# Surrogate-model predictions for possibly hypothetical materials (not first-principles results)

NaTlO2 in Cc; ML-r2SCAN; high-frequency dielectric constant: 5.2
BaSrZn14O16 in P3m1; ML-HSE06; high-frequency dielectric constant: 3.8
AgFe$_{2}$F$_{8}$·2H$_{2}$O in C2/c, monoclinic; ML-r²SCAN+U and HSE06; high-frequency dielectric constant: 2.5
Ac$_{2}$CoO$_{4}$ in I4/mmm, tetragonal; ML-r2SCAN; electronic part of the relative permittivity at the r²SCAN level: 5.1
GaO$_{5}$WY in Pbam, orthorhombic; ML-HSE06; high-frequency dielectric constant: 4.9
Br$_{9}$Cs$_{3}$Y$_{2}$ in R-3c, rhombohedral; ML-HSE06; high-frequency dielectric constant: 3.0
O$_{19}$Pb$_{4}$Sb$_{2}$Ti$_{2}$Y$_{4}$ in Fm-3m, cubic; ML-HSE06; high-frequency dielectric constant: 5.0
Cd$_{3}$Mo$_{12}$S$_{8}$Se$_{16}$ in C2, monoclinic; ML-HSE06+D3; high-frequency dielectric constant: 11
F$_{3}$KMoO$_{2}$ in Imma, orthorhombic; ML-r²SCAN+U and HSE06; high-frequency dielectric constant: 2.4
trigonal F$_{3}$La; ML-r²SCAN0; high-frequency dielectric constant: 2.5
Ge$_{2}$HfO$_{6}$ in P4$_{2}$/mnm, tetragonal; ML-r2SCAN; electronic part of the relative permittivity at the r²SCAN level: 4.3
As$_{2}$Cd in I4$_{1}$22, tetragonal; ML-r²SCAN and r²SCAN+rVV10; high-frequency dielectric constant: 13
Ag$_{2}$GeK$_{2}$Te$_{4}$ in Fddd, orthorhombic; ML-r2SCAN; electronic part of the relative permittivity at the r²SCAN level: 7.6
Hf4Cd3Hg3S14 in Pmc21; ML-HSE06, on the structure from r²SCAN+rVV10; optical dielectric constant ε$_{∞}$ calculated with HSE06: 6.8
Cu$_{2}$O$_{3}$Si in P2$_{1}$2$_{1}$2$_{1}$, orthorhombic; ML-HSE06; high-frequency dielectric constant: 3.9
AuGaLa$_{2}$Se$_{5}$ in Cmc2$_{1}$, orthorhombic; ML-r²SCAN and r²SCAN+rVV10; high-frequency dielectric constant: 9
Ac$_{2}$HLiS$_{3}$ in Immm, orthorhombic; ML-r2SCAN; high-frequency dielectric constant: 5.9
Al$_{3}$LaTe$_{6}$ in Fddd, orthorhombic; ML-r2SCAN; electronic part of the relative permittivity at the r²SCAN level: 7.3
LiInAs2O7 in C2; ML-r2SCAN; high-frequency dielectric constant: 3.2
Mo$_{2}$O$_{9}$Zn$_{3}$ in P2$_{1}$/m, monoclinic; ML-HSE06; high-frequency dielectric constant: 3.3
Ge$_{2}$Li$_{2}$Te$_{3}$ in R-3m, rhombohedral; ML-HSE06+D3; high-frequency dielectric constant: 16
FO$_{2}$V in Pcca, orthorhombic; ML-r2SCAN; electronic part of the relative permittivity at the r²SCAN level: 4.2
BeMg$_{4}$Se$_{5}$Sr$_{4}$Te$_{5}$Zn in P2, monoclinic; ML-r2SCAN; electronic part of the relative permittivity at the r²SCAN level: 5.6
Mo$_{2}$O$_{6}$S$_{6}$Sb$_{2}$SnTi in P-31m, trigonal; ML-r2SCAN; electronic part of the relative permittivity at the r²SCAN level: 9
Ba$_{3}$N$_{7}$SbTa$_{2}$ in Cc, monoclinic; ML-r2SCAN; electronic part of the relative permittivity at the r²SCAN level: 5.7
Lu2SnO5 in Amm2; ML-r2SCAN; electronic part of the relative permittivity at the r²SCAN level: 3.7
BP in F-43m, cubic; ML-r²SCAN and r²SCAN+rVV10; high-frequency dielectric constant: 9
B$_{3}$FeLi$_{2}$N$_{7}$Sr$_{4}$ in P1, triclinic; ML-r2SCAN; electronic part of the relative permittivity at the r²SCAN level: 4.6
MgGa2S4 in P1; ML-r2SCAN; high-frequency dielectric constant: 4.8
K2NiO2 in I4/mmm; ML-r²SCAN+U and PBEsol+U; high-frequency dielectric constant: 3.0
NaO$_{2}$Y in R-3m, rhombohedral; ML-HSE06; high-frequency dielectric constant: 3.2
O$_{4}$SSr in C2/m, monoclinic; ML-HSE06; high-frequency dielectric constant: 2.4